Estimated by a model fitted to DFT

- Ge-I, nearest-neighbor pair of Ga substituting for Ge and Au in place of one Ge atom: ML-predicted HSE06 binding energy (positive if they attract) (Au_Ge(-1) + Ga_Ge(-1) → Au_Ge–Ga_Ge(-2)) 0.04 eV
- β-Si3N4 (P63/m), nearest-neighbor pair of substitutional Ti on the Si sublattice and a Be atom occupying a Si site: surrogate HSE06 binding energy of the complex formed via Be_Si(-2) + Ti_Si(-1) → Be_Si–Ti_Si(-3) -0.98 eV
- zinc-blende AlAs, Si_Al-Na_i complex: surrogate HSE06 binding energy for Si_Al(+1) + Na_i(+1) → Si_Al–Na_i(+2) -0.4 eV
- alpha-quartz GeO2 (P3121), single Cr interstitial immediately neighbouring the Y_Ge substitutional defect: surrogate HSE06 neutral-state association energy 3.83 eV
- 4H-SiC (P63mc), O occupying one C site as a nearest neighbour of an interstitial Li atom: estimated HSE06 binding energy with pair and constituents neutral 1.43 eV
- HfZrO4 (Pc), nearest-neighbour configuration of a single Si atom replacing Hf and substitutional Ca on the Zr site, an ordered alloy: ML-estimated HSE06 binding energy (positive if they attract) (between neutral defects) 1.27 eV
- bulk hexagonal BN, one Na atom in an interstitial position and Sb substituting for B on neighbouring sites: ML-estimated HSE06 binding energy (positive if they attract) (Sb_B(+2) + Na_i(+1) → Sb_B–Na_i(+3)) -1.31 eV
- beta-Ga2O3, 1NN complex of a single Fe interstitial with interstitial K: ML-estimated HSE06 energy gain upon Fe_i(+1) + K_i(+1) → Fe_i–K_i(+2) -0.3 eV
- alpha-SnO (P4/nmm), Be on Sn's site next to interstitial C: ML-predicted HSE06 binding energy of the neutral pair 2.16 eV
- alpha-quartz SiO2 (P3221), Zr_Si-N_i complex: ML-HSE06 pair binding energy (Zr_Si(0) + N_i(-1) → Zr_Si–N_i(-1)) 0.6 eV
- rutile SnO2 (P42/mnm), As substituting for O next to an Y_Sn substitution: ML-HSE06 binding energy (positive if they attract) (between neutral defects) 1.77 eV
- anatase TiO2, P_Ti substitutional defect and the Cu_Ti substitutional defect on neighbouring sites: ML-predicted HSE06 complex binding energy with E_F at the host's own trapped hole's level 0.5 eV